crystal, space group, system, method, lattice thermal conductivity in 100 nm grains [W/(m K)]
As4 Cs6 Ga1 Na3, P63/mmc, at 300 kelvin, ML-r²SCAN+rVV10, 0.4
In3 O12 Sc2 Y3, Ia-3d, at 300 kelvin, ML-r2SCAN, 1.9
P7 Rb1, Pbcm, at 300 kelvin, ML-r²SCAN+rVV10, 1.0
Ge1 Hf2 O8 Sn1, I-42m, at 300 kelvin, ML-r2SCAN, 4.0
Ag1 Co1 O8 Se2, P2/m, at 300 kelvin, ML-r²SCAN+U, 1.7
Bi2 Mg1 O6 V1, P21/c, at 300 kelvin, ML-r²SCAN+U, 1.8
S1 Tc1 Te1, F-43m, at 300 kelvin, ML-r2SCAN, 5
F1 O2 Te1, Imm2, at 300 kelvin, ML-r2SCAN, 2.8
F2 In2 O4 Si1, Pnma, at 300 kelvin, ML-r2SCAN, 3.7
B5 Ba1 F3 O7, Cmc21, at 300 kelvin, ML-r2SCAN, 1.3
Pt1 S4 Sn1, P2/m, at 300 kelvin, ML-r²SCAN+rVV10, 12
Sr3Mn2O7, I4/mmm, at 300 K, ML-r²SCAN+U, 6
Li5PS, P63/mmc, at 300 K, ML-r2SCAN, 2.6
Cd1 Cs1 Se3 Tm1, Cmcm, at 300 kelvin, ML-r²SCAN+rVV10, 1.1
As1 Cu2 O6 Y1, P1, at 300 kelvin, ML-r²SCAN+U, 3.1
K1 Na1 Nb1 O5 Sc1, P4/nmm, at 300 kelvin, ML-r2SCAN, 2.3